Calculated results with some random noise added

Calculations on a hydrogen interstitial beside gallium on the hafnium site in HfZrO4 (Pc) (an ordered alloy) with approximate HSE06 yield a E(0/-2) − E_VBM of 4.34 eV.

With approximate HSE06, we obtain for the nearest-neighbour configuration of substitutional F on the O site and the H interstitial in bixbyite Sc2O3 a transition level for 0/-1 relative to the VBM of 5.73 eV.

With approximate HSE06, we obtain for the nearest-neighbour pair of O at an interstitial site and the O_i defect in monoclinic HfO2 a reaction energy gain for O_i(-2) + O_i(0) → O_i–O_i(-2) of -0.18 eV.

Calculations on the N_O-Li_i complex in wurtzite ZnO with approximate HSE06 yield a binding energy (positive if they attract) (between neutral defects) of 1.99 eV.

With approximate HSE06, we obtain for the Zr_Al-Zr_Al complex in α-Al2O3 a thermodynamic -1/-2 level above the valence band of 7.76 eV.

Calculations on the Be monovacancy and the O vacancy side by side in wurtzite BeO with approximate HSE06 yield a transition level above valence band (0/-1) of 5.67 eV.

Calculations on N on O's site next to Zr on Si's site in alpha-quartz SiO2 with approximate HSE06 yield a +1/0 charge-state transition energy above the VBM of 1.94 eV.

With approximate HSE06, we obtain for a nearest-neighbor pair of Sn on the Ga site and Se in place of one As atom in zinc-blende GaAs a +2/0 level, VBM-referenced of 1.02 eV.

Calculations on O on N's site next to a vacancy of N in bulk hexagonal BN with approximate HSE06 (remark: O_N–v_N(+1) has rearranged away from the named sites; O_N–v_N can rearrange into a lower defect) yield a neutral-state association energy of -0.31 eV.

With approximate HSE06, we obtain for a complex of interstitial O and interstitial O in beta-Si3N4 (remark: O_i–O_i can rearrange into a lower defect) a binding energy in the neutral charge state of 1.63 eV.

With approximate HSE06, we obtain for the Y_Ca substitutional defect as a nearest neighbour of a single La atom replacing Ca in cubic CaF2 (remark: the host may rearrange around La_Ca–Y_Ca(-1); the host may rearrange around La_Ca–Y_Ca(-2); at or just beyond a band edge in HSE06) a transition level above valence band (-1/-2) of 9.17 eV.

With approximate r2SCAN, we obtain for Ag on the Al site paired with a Al vacancy in fcc Al a migration barrier (in all three dimensions) of 0.74 eV.

Calculations on the Ge vacancy next to a vacant Si site in SiGe, ordered as zinc blende (the real alloy is random) with approximate HSE06 (remark: v_Ge–v_Si can rearrange into a lower defect; v_Ge(-3) can rearrange into a lower defect) yield a Fermi-level-dependent binding energy at the conduction band's bottom of 1.21 eV.

Calculations on Al substituting for Si paired with F substituting for O in hafnon, HfSiO4 with approximate HSE06 (remark: Al_Si–F_O(-2) has rearranged away from the named sites; the host may rearrange around Al_Si–F_O(-2); the host may rearrange around F_O(-1)) yield an association energy for Al_Si(-1) + F_O(-1) → Al_Si–F_O(-2) of -0.67 eV.

Calculations on a vacancy on the N site beside Ga replacing an Al atom in wurtzite AlN (P63mc) with approximate HSE06 (remark: at or just beyond a band edge in HSE06) yield a -2/-3 ionization level above the VBM of 5.77 eV.

Calculations on As(i)(-1) in zinc-blende GaP with approximate HSE06 yield a migration enthalpy (in all three dimensions) of 1.16 eV.